{"compound": "tetragonal YSnPd3Pt3", "space_group": "P4/mmm", "method": "ML-r2SCAN meta-GGA", "plasma frequency [eV]": 3.68}
{"compound": "triclinic Ir7Pt2", "space_group": "P-1", "method": "ML-r2SCAN meta-GGA", "plasma frequency [eV]": 7.25}
{"compound": "tetragonal Re2FePt9", "space_group": "P4/mmm", "method": "ML-r2SCAN meta-GGA", "plasma frequency [eV]": 3.11}
{"compound": "rhombohedral Y8C3Se3O", "space_group": "R-3m", "method": "ML-r2SCAN meta-GGA", "plasma frequency [eV]": 2.62}
{"compound": "tetragonal V2CoNi", "space_group": "P4/mmm", "method": "ML-r2SCAN meta-GGA", "plasma frequency [eV]": 5.37}
{"compound": "Al5Ni", "space_group": "Amm2", "method": "ML-r2SCAN meta-GGA", "plasma frequency [eV]": 6.11}
{"compound": "YSc3Al8", "space_group": "P3m1", "method": "ML-r2SCAN meta-GGA", "plasma frequency [eV]": 3.67}
{"compound": "orthorhombic Sr2Ni3Ge2", "space_group": "Pmma", "method": "ML-r2SCAN meta-GGA", "plasma frequency [eV]": 2.63}
{"compound": "tetragonal CPd2SnAs", "space_group": "P4/nmm", "method": "ML-r2SCAN meta-GGA", "plasma frequency [eV]": 4.97}
{"compound": "rhombohedral Nd2Ir7", "space_group": "R-3m", "method": "ML-r2SCAN meta-GGA", "plasma frequency [eV]": 2.91}
{"compound": "tetragonal Co3Sn2", "space_group": "P-4m2", "method": "ML-r2SCAN meta-GGA", "plasma frequency [eV]": 2.93}
{"compound": "orthorhombic La2IrGa9", "space_group": "Cmmm", "method": "ML-r2SCAN meta-GGA", "plasma frequency [eV]": 3.85}
{"compound": "hexagonal Hf4AuZnC2", "space_group": "P-6m2", "method": "ML-r2SCAN meta-GGA", "plasma frequency [eV]": 3.66}
{"compound": "monoclinic V32N3", "space_group": "P2/m", "method": "ML-r2SCAN meta-GGA", "plasma frequency [eV]": 2.78}
{"compound": "tetragonal NiPd5Sn", "space_group": "P4/mmm", "method": "ML-r2SCAN meta-GGA", "plasma frequency [eV]": 4.37}
{"compound": "Y5As4Te", "space_group": "I4/m", "method": "ML-r²SCAN+rVV10", "plasma frequency [eV]": 3.36}
{"compound": "ScCo2SiC", "space_group": "Cmcm", "method": "ML-r²SCAN, from the Fermi surface", "mean plasma frequency [eV]": 3.15}
{"compound": "monoclinic ZrTi2Mn9", "space_group": "C2/m", "method": "ML-r2SCAN meta-GGA", "plasma frequency [eV]": 1.37}
{"compound": "tetragonal Ca2Au2Sn", "space_group": "P4/mbm", "method": "ML-r²SCAN+rVV10", "plasma frequency [eV]": 4.96}
{"compound": "tetragonal Zn5Ga5FeMo2", "space_group": "P4/mmm", "method": "ML-r2SCAN meta-GGA", "plasma frequency [eV]": 3.10}
{"compound": "MgV2Ni9", "space_group": "P4/mmm", "method": "ML-r2SCAN meta-GGA", "plasma frequency [eV]": 1.99}
{"compound": "Zr5InGa2", "space_group": "I4/mcm", "method": "ML-r2SCAN meta-GGA", "plasma frequency [eV]": 2.22}
{"compound": "monoclinic WNi2Rh6", "space_group": "C2/m", "method": "ML-r2SCAN meta-GGA", "plasma frequency [eV]": 3.95}
{"compound": "trigonal BaSr2Ti8Co4Sn6Ge12", "space_group": "P3m1", "method": "ML-r²SCAN, from the Fermi surface", "mean plasma frequency [eV]": 1.87}